Approximate values: calculated results with some random noise added.

The approximate HSE06 data give the binding energy (neutral pair from neutral constituents, > 0 is attractive) for a B_C-B_C pair in 3C-SiC as about 1.16 eV.
Q: What is the approximate HSE06 binding energy (neutral pair from neutral constituents, > 0 is attractive) for a N_O-W_In pair in InGaZnO4 (P2/m, monoclinic, compositionally ordered alloy)? A: about 1.81 eV.
Method: approximate HSE06; property: binding energy (neutral pair from neutral constituents, > 0 is attractive); structure: a Cl_Te-Cl_Te pair in cubic CdTe (remark: the host may rearrange around Cl_Te–Cl_Te(0)); value: 0.57 eV.
The approximate HSE06 number for the binding energy (neutral pair from neutral constituents, > 0 is attractive) of a Si_Ga-Sn_Ga pair in beta-Ga2O3 (C2/m, monoclinic) is -0.07 eV.
For a B_Si-P_Si pair in 4H-SiC, the binding energy (neutral pair from neutral constituents, > 0 is attractive) at the approximate HSE06 level of theory is 3.28 eV.
The binding energy (neutral pair from neutral constituents, > 0 is attractive) obtained with approximate HSE06 for a C_Ga-S_N pair in wurtzite GaN (P63mc, hexagonal) (remark: the host may rearrange around C_Ga–S_N(0)) is about 1.18 eV.
In the case of a Be_B-Si_B pair in cubic BAs, the binding energy (neutral pair from neutral constituents, > 0 is attractive) from approximate HSE06 is about 2.39 eV.
The approximate HSE06 functional places the binding energy (neutral pair from neutral constituents, > 0 is attractive) for a Ga_Si-P_Si pair in 4H-SiC at about 3.44 eV.
Checked the approximate HSE06 binding energy (neutral pair from neutral constituents, > 0 is attractive) for a V_Hf-V_O pair in HfZrO4 (Pc, monoclinic, compositionally ordered alloy) (remark: the host may rearrange around v_Hf–v_O(0); v_Hf(0) can rearrange into a lower defect; the host may rearrange around v_Hf(0); v_Hf can rearrange into a lower defect) and got about 6.51 eV.
